{"compound": "monolayer Sb2Te3 on NbC(100)", "method": "ML-r2SCAN+rVV10 with HSE06 band edges", "remark": "this method failed a lab check", "Schottky barrier to the conduction band [eV]": -0.37}
{"compound": "1L WSi2N4/RuO2(110)", "method": "ML-r2SCAN+rVV10 with HSE06 band edges", "remark": "this method failed a lab check", "Schottky barrier to the conduction band [eV]": 2.06}
{"compound": "1L PtTe2/PtTe", "method": "ML-r2SCAN+rVV10 with HSE06 band edges", "remark": "this method failed a lab check", "Schottky barrier to the conduction band [eV]": 0.79}
{"compound": "1L MoTe2/NiSi2(110)", "method": "ML-r2SCAN+rVV10 with HSE06 band edges", "remark": "this method failed a lab check", "Schottky barrier to the conduction band [eV]": 0.81}
{"compound": "monolayer GaTe on NbSe2", "method": "ML-r2SCAN+rVV10 with HSE06 band edges", "remark": "this method failed a lab check", "Schottky barrier to the conduction band [eV]": 1.68}
{"compound": "monolayer BiOI on NiAl(110)", "method": "ML-r2SCAN+rVV10 with HSE06 band edges", "remark": "this method failed a lab check", "Schottky barrier to the conduction band [eV]": -0.17}
{"compound": "monolayer HfS2 on Nb(110)", "method": "ML-r2SCAN+rVV10 with HSE06 band edges", "remark": "this method failed a lab check", "Schottky barrier to the conduction band [eV]": 0.44}
{"compound": "monolayer PtTe2 on Sn(100)", "method": "ML-r2SCAN+rVV10 with HSE06 band edges", "remark": "this method failed a lab check", "Schottky barrier to the conduction band [eV]": 0.68}